ScTaO4 (space group Cmc21)
functional: ML-DFT-r2SCAN
modulus of elasticity in shear: 72 GPa

MgCu2 in contact with InAlAs2(110)
functional: ML-r2SCAN with HSE06 band edges
remark: this method failed a lab check
electron Schottky barrier: 0.5 eV

In4S5 (space group R3m)
functional: ML-r2SCAN+rVV10
predicted electronic band gap: 0.6 eV

La2MgGeTe6 (space group R-3), (0001) surface
functional: ML-DFT-PBEsol
surface energy γ: 0.2 J/m^2

C4H18CaCl2O8 (space group C2/c)
functional: ML-r2SCAN+rVV10
average electron effective mass: 0.7 m_e

Hf3La/a-SiO2 interface
functional: ML-DFT-r2SCAN
remark: a learned potential made the glass
unrelaxed interfacial separation energy per unit area: 2.5 J/m^2

HfCrP (space group Pnma), neutral point defect v_{Hf}, hafnium chemical potential at its upper limit
functional: ML-DFT-r2SCAN
defect formation energy: 3.1 eV

BaRhHf7O16 (space group P1)
functional: ML-DFT-HSE06
predicted electronic band gap: 2.9 eV